Surrogate-model predictions (not first-principles results):

formula	symmetry	system	theory	remark	result
amorphous Mo91Al9 oxide	-	-	ML-r2SCAN+rVV10	a learned potential made the glass	elastic modulus (E) 41.4 GPa
Ac10 H1 N9	P4/m, #83	-	ML-r2SCAN	-	electron-phonon resistivity at 300 K 66 μΩ-cm
c-BN(110) contacted by Zr₂Rh	-	-	ML-r2SCAN with HSE06 band edges	this method failed a lab check	n-type barrier height 3.22 eV
Cd(0001) on Ca-terminated CaZrO₃(010) (orthorhombic perovskite type)	-	-	ML-r2SCAN+rVV10 with HSE06 band edges	-	n-type barrier height 2.12 eV
bilayer CrPSe4	-	-	ML-r2SCAN+rVV10	this method failed a lab check	energy per unit area required to separate the layers 0.266 J m-2
(3 1 0)-oriented Bi2 Hg1 Sn1 surface	I4̄2d, #122	-	ML-r2SCAN+rVV10	-	surface energy 0.40 J m-2
SrCaN	R-3m	-	ML-r2SCAN	-	E_form -0.82 eV per atom
amorphous Al70Hf30 oxynitride with 13% N	-	-	ML-r2SCAN+rVV10	a learned potential made the glass	density 5.55 g/cm³
Er4 In1 S2	Cmcm, #63	-	ML-r2SCAN	-	E_form -1.49 eV per atom
MgBe3Se4	I-42m	(101) surface, from the bulk band edges	ML-r2SCAN+rVV10	-	ionization potential (IP) 6.25 eV
Bi1 Sb6 Sc2 Sn4 Y2	Pmm2, #25	-	ML-HSE06	-	estimated band gap Eg 0.00 eV
Ti (titanium)	P6₃/mmc, #194	dilute limit of Fe doping	ML-r2SCAN	-	E_sol relative to the pure solute element 0.63 eV